Machine-learning estimates, not calculations

crystal & method & remark & result \\
\hline
niobium arsenide (001) (I4$_{1}$md)/cadmium metaarsenate (10-12) (P-31m) & ML-predicted r2SCAN+rVV10 & this method failed a lab check: work of separation & work of separation (WoS) 3.3 J/m^2 \\
ruthenium diboride (100) (Pmmn)/RbTbSe$_{2}$(0001) (R-3m) & ML-predicted r2SCAN+rVV10 & this method failed a lab check: work of separation & work of separation (WoS) 0.5 J/m^2 \\
ScRh$_{3}$(111) (Pm-3m)/lithium bromide (110) (Fm-3m) & ML-predicted r2SCAN+rVV10 & this method failed a lab check: work of separation & work of separation (WoS) 0.8 J/m^2 \\
P63/mmc Tb(0001) on Fm-3m PrN(100) & ML-predicted r2SCAN+rVV10 & this method failed a lab check: work of separation & work of separation (WoS) 2.1 J/m^2 \\
Nb$_{2}$B$_{3}$(111) (Cmcm)/V$_{3}$S(110) (I-42m) & ML-predicted r2SCAN+rVV10 & - & work of separation (WoS) 3.9 J/m^2 \\
Ti$_{2}$Se(010) (Pnnm)/PtSn(10-11) (P6$_{3}$/mmc) & ML-predicted r2SCAN+rVV10 & - & work of separation (WoS) 2.9 J/m^2 \\
strontium(10-10) (P6$_{3}$/mmc)/NbIr(100) (P4/mmm) & ML-predicted r2SCAN+rVV10 & - & work of separation (WoS) 2.9 J/m^2 \\
I-42m V3S(100) on P4/mmm MnPd(001) & ML-predicted r2SCAN+rVV10 & - & work of separation (WoS) 3.8 J/m^2 \\
lanthanum(111) bonded to fluorite-structured ceria(111) & ML-predicted r2SCAN+rVV10 & this method failed a lab check: a work of adhesion's change between two substrates & interfacial cleavage energy 2.5 J/m^2 \\
Sn(100) on C(0001) (graphite structure) & ML-predicted r2SCAN+rVV10 & this method failed its lab check & interfacial cleavage energy 0.3 J/m^2 \\
Im-3m V(110) on I41/amd NbBO4(100) & ML-predicted r2SCAN+rVV10 & this method failed a lab check: work of separation & work of separation (WoS) 3.1 J/m^2 \\
lithium(110) bonded to TaN-terminated tantalum nitride (0001) (ε-TaN type) & ML-predicted r2SCAN+rVV10 & this method has passed no lab check, and failed one on pairs that react & interfacial cleavage energy 2.9 J/m^2 \\
tungsten(100) (Pm-3n)/NiSi$_{3}$P$_{4}$(102) (I-42m) & ML-predicted r2SCAN+rVV10 & this method failed a lab check: work of separation & work of separation (WoS) 3.8 J/m^2 \\
titanium ditelluride (0001) (P-3m1)/boron phosphide (111)B (F-43m) & ML-predicted r2SCAN+rVV10 & this method failed a lab check: work of separation & work of separation (WoS) 0.4 J/m^2 \\
yttrium sesquicarbide (110) (I-43d)/yttrium hexaboride (110) (Pm-3m) & ML-predicted r2SCAN+rVV10 & - & work of separation (WoS) 2.9 J/m^2 \\
P3121 GeO2(10-10) on P3121 GaPO4(10-10) & ML-predicted r2SCAN+rVV10 & - & work of separation (WoS) 2 J/m^2 \\
LuMg(100) (Pm-3m)/silver(111) (Fm-3m) & ML-predicted r2SCAN+rVV10 & - & work of separation (WoS) 2.5 J/m^2 \\
Ni$_{2}$In$_{3}$(10-10) (P-3m1)/AlInN$_{2}$(110) (Pmc2$_{1}$) [wurtzite (10-10)] & ML-predicted r2SCAN+rVV10 & this method failed a lab check: work of separation & work of separation (WoS) 1.9 J/m^2 \\
scandium monogermanide (010) (Cmcm)/yttrium diboride (11-20) (P6/mmm) & ML-predicted r2SCAN+rVV10 & - & work of separation (WoS) 2.3 J/m^2 \\
rhenium(0001) bonded to orthorhombic perovskite-structured sodium tantalate (120) & ML-predicted r2SCAN+rVV10 & this method failed a lab check: a work of adhesion's change between two substrates & interfacial cleavage energy 1.2 J/m^2 \\
Pd$_{3}$S(001) (Cmcm)/iridium oxide (110) (P4$_{2}$/mnm) & ML-predicted r2SCAN+rVV10 & - & work of separation (WoS) 1.9 J/m^2 \\
niobium phosphide (101) (I4$_{1}$md)/Hf$_{3}$Al$_{3}$C$_{5}$(0001) (P6$_{3}$/mmc) & ML-predicted r2SCAN+rVV10 & - & work of separation (WoS) 3 J/m^2 \\
ZrRh$_{3}$(111) (Pm-3m)/Ru$_{2}$B$_{3}$(10-12) (P6$_{3}$/mmc) & ML-predicted r2SCAN+rVV10 & - & work of separation (WoS) 5 J/m^2 \\
actinium(111) (Fm-3m)/Ca$_{3}$SnO(110) (Pm-3m) & ML-predicted r2SCAN+rVV10 & this method failed a lab check: work of separation & work of separation (WoS) 1 J/m^2 \\